Estimated by a model fitted to DFT

According to ML-predicted r2SCAN+rVV10, TiO2(001) (brookite structure) with a Pb(111) overlayer (remark: this method failed a lab check: a work of adhesion's change between two substrates) has a work of separation of 0.5 J/m².
At the ML-predicted r2SCAN+rVV10 level, orthorhombic YSi(111) on rhombohedral Ba2PCl(10-14) (remark: this method failed a lab check: work of separation) shows a work of separation of 0.9 J/m².
At the ML-predicted r2SCAN+rVV10 level, cubic ScPt3(110) on rhombohedral CuInO2(11-20) (remark: this method failed a lab check: work of separation) shows a work of separation of 2.7 J/m².
At the ML-predicted r2SCAN+rVV10 level, Fm-3m InTe(100) on P63/mmc Mg(0001) shows a work of separation of 0.9 J/m².
At the ML-predicted r2SCAN+rVV10 level, cubic Ta3Al2C(100) on orthorhombic GeS(100) (remark: this method failed a lab check: work of separation) shows a work of separation of 1.9 J/m².
According to ML-predicted r2SCAN+rVV10, tetragonal YSi2(001) on cubic GaP(110) (remark: this method failed a lab check: work of separation) has a work of separation of 1.1 J/m².
At the ML-predicted r2SCAN+rVV10 level, B-ended MgB2(0001) (aluminium diboride structure) with a Ni(001) overlayer (remark: this method has passed no lab check, and failed one on pairs that react) shows a work of separation of 5.3 J/m².
According to ML-predicted r2SCAN+rVV10, cubic RuAl(110) on cubic Ca3BiN(110) (remark: this method failed a lab check: work of separation) has a work of separation of 1.2 J/m².
At the ML-predicted r2SCAN+rVV10 level, tetragonal ZrAl3(001) on tetragonal V3B2(110) shows a work of separation of 4.1 J/m².
At the ML-predicted r2SCAN+rVV10 level, cubic Bi2Ru2O7(100) on tetragonal ZrS(001) shows a work of separation of 1.7 J/m².
According to ML-predicted r2SCAN+rVV10, P63/mmc Hf3Al3C5(0001) on I4/mcm Ni2B(101) has a work of separation of 3.9 J/m².
According to ML-predicted r2SCAN+rVV10, cubic Cu(111) on orthorhombic Pb3O4(110) (remark: this method failed a lab check: work of separation) has a work of separation of 1.1 J/m².
At the ML-predicted r2SCAN+rVV10 level, cubic GaAs(100) on monoclinic Ba2ZnO3(001) shows a work of separation of 1.1 J/m².
At the ML-predicted r2SCAN+rVV10 level, rhombohedral RbSmO2(10-14) on orthorhombic CsO(011) shows a work of separation of 0.3 J/m².
According to ML-predicted r2SCAN+rVV10, tetragonal Nb5Se4(110) on cubic PbS(100) (remark: this method failed a lab check: work of separation) has a work of separation of 0.6 J/m².
At the ML-predicted r2SCAN+rVV10 level, cubic Si(111) on cubic GaN(100) shows a work of separation of 4.2 J/m².